compound & space group & case & functional & remark & result \\
\hline
Al$_{2}$CuMn & I4/mmm & (100)-oriented surface & ML-RPBE & - & E$_{ad}$ of H using RPBE -0.19 eV \\
Ge$_{25}$Ta$_{8.3}$O$_{58.7}$N$_{8}$ glass & - & - & ML-r²SCAN & a learned potential made the glass & ΔE$_{form}$ -2.13 eV/atom \\
aluminum & P6$_{3}$/mmc & dilute Ba solute & ML-r²SCAN & - & dissolution energy from the elemental solute 2.82 eV \\
triclinic Cu$_{6}$MoWO$_{12}$ & P-1 & neutral vacant Mo site, Mo-rich growth conditions & ML-r²SCAN & - & E$_{form}$ 10.83 eV \\
In$_{0.375}$Al$_{0.0625}$Ga$_{0.5625}$P/HgZnSe (Hg fraction 0.0625) heterojunction, strained to GaAs (001) & - & - & ML-HSE06 + SOC & this method failed a lab check & band offset CBM(second layer) − CBM(first layer) -0.29 eV \\
MnSi3 on amorphous ZrO2 & - & - & ML-r²SCAN & a learned potential made the glass; this method failed a lab check & effective work function 3.90 eV \\
ZrRh$_{3}$/AlGaN$_{2}$(000$\bar{1}$) interface & - & - & ML-r²SCAN with HSE06 band edges & this method failed a lab check & n-SBH 1.96 eV \\
CrYCa$_{2}$O$_{6}$ & R3 & - & ML-r²SCAN & - & heat of formation -2.94 eV/atom \\
Hf$_{20}$Al$_{12.6}$Ta$_{2.5}$O$_{65}$ glass & - & - & ML-r²SCAN+rVV10 & a learned potential made the glass & Young modulus 151 GPa \\
CrHfPo$_{7}$NO$_{17}$ & C2/c & temperature: 300 & ML-r²SCAN & - & average LTC at 300 K excluding isotope scattering, from r2SCAN Boltzmann transport calculations 1.25 W m⁻¹ K⁻¹ \\
tetragonal SnO(001) with a rutile RuO$_{2}$(100) overlayer & - & - & ML-r²SCAN+rVV10 with HSE06 band edges & this method failed a lab check & n-SBH 0.00 eV \\
cubic SrF$_{2}$(111) on top of cubic ScAuSn(110) & - & - & ML-r²SCAN+rVV10 with HSE06 band edges & - & band offset VBM(film) − VBM(substrate) -6.64 eV \\